Within ML-DD-r2SCANH with spin-orbit coupling, Ga2GeS (I-42d) is found to have an estimated VBM–CBM gap of 1.58 eV. a NiB (110)/ZnV2O6 (201) Schottky contact was studied in ML-r2SCAN+rVV10 with HSE06 band edges (remark: this method failed a lab check), where its electron Schottky barrier equals 0.55 eV.